These calculated values have been blurred a little, so none is exact

crystal; symmetry; system; method; remark; result
GaP; -; Zn-on-Ga substitution complexed with a vacancy on the Ga sublattice; approximate HSE06; "Zn_Ga–v_Ga(0) can rearrange into a lower defect; the host may rearrange around Zn_Ga–v_Ga(0); Zn_Ga–v_Ga can rearrange into a lower defect; v_Ga can rearrange into a lower defect"; binding energy (Zn_Ga^{-1} + V_Ga^{0} + h⁺ → (Zn_Ga-V_Ga)^{0}, > 0 is attractive) 1 eV
AsGa; -; In-on-Ga substitution complexed with a vacancy on the Ga sublattice; approximate HSE06; "In_Ga–v_Ga can rearrange into a lower defect; v_Ga can rearrange into a lower defect"; binding energy (In_Ga^{0} + V_Ga^{-3} → (In_Ga-V_Ga)^{-3}, > 0 is attractive) 0.26 eV
Si; -; Au_i diffusion, 1+ charge state; approximate r2SCAN; -; migration barrier for 3D diffusion 0.24 eV
wurtzite GaN; P63mc; Li on Ga's site next to a vacancy of N; approximate HSE06; -; binding energy (Li_Ga^{0} + V_N^{+1} → (Li_Ga-V_N)^{+1}, > 0 is attractive) 2.72 eV
monoclinic HfO2; -; La-on-Hf substitution complexed with a vacancy on the O sublattice; approximate HSE06; -; binding energy (La_Hf^{0} + V_O^{+2} → (La_Hf-V_O)^{+2}, > 0 is attractive) 0.86 eV
BN; F-43m; vacancy of N next to interstitial H; approximate HSE06; "v_N–H_i can rearrange into a lower defect; v_N can rearrange into a lower defect"; binding energy (V_N^{+1} + H_i^{-1} → (V_N-H_i)^{0}, > 0 is attractive) 5.11 eV
alpha-quartz O2Si; -; S-on-O substitution; approximate HSE06; "S_O(+2) may not be converged; the host may rearrange around S_O(+2)"; (+2/+1) double donor level above the valence band 0.13 eV
HfO4Zr; Pc, No. 7; Ga-on-Hf substitution complexed with a Mg-on-Hf substitution, ordered alloy structure; approximate HSE06; "the host may rearrange around Ga_Hf–Mg_Hf(0); the host may rearrange around Mg_Hf(0)"; binding energy (Ga_Hf^{0} + Mg_Hf^{0} → (Ga_Hf-Mg_Hf)^{0}, > 0 is attractive) 1.67 eV
C-type O3Y2; -; Al-on-Y substitution complexed with an Al-on-Y substitution; approximate HSE06; -; (+1/0) donor level below the conduction band 4.75 eV
GaSb; -; Fe_i diffusion, 1+ charge state, unpaired electrons: 3; approximate r2SCAN; "The search reached its limit of time before it had tried every likely hop, so a lower path is likelier than usual; The lowest form's or the saddle's largest moves, in the smaller cell and then in HSE06, add up to over 0.8 Å, so HSE06's value is less sure"; migration barrier for 3D diffusion 0.13 eV
α-Al2O3; R-3c; Ti on Al's site next to interstitial H; approximate HSE06; -; (0/−1) acceptor level above the valence band 5.39 eV
β-N4Si3; -; Si on the N site complexed with a Ti-on-Si substitution; approximate HSE06; -; binding energy (Si_N^{-1} + Ti_Si^{-1} → (Si_N-Ti_Si)^{-2}, > 0 is attractive) -0.01 eV
rhombohedral LiO3Ta; R3c, No. 161; Ru_i diffusion, 2+ charge state; approximate r2SCAN; -; migration barrier for 3D diffusion 2.96 eV
rutile O2Sn; -; Al-on-Sn substitution complexed with a Zn-on-Sn substitution; approximate HSE06; the host may rearrange around Al_Sn–Zn_Sn(-1); (−1/−2) double acceptor level above the valence band 1.25 eV
AlN; -; Ge-on-Al substitution complexed with a S-on-N substitution; approximate HSE06; -; binding energy (Ge_Al^{-1} + S_N^{+1} → (Ge_Al-S_N)^{0}, > 0 is attractive) 1.29 eV
anatase O2Ti; -; F-on-O substitution complexed with a vacancy on the Ti sublattice; approximate HSE06; -; binding energy (F_O^{+1} + V_Ti^{-4} → (F_O-V_Ti)^{-3}, > 0 is attractive) 0.88 eV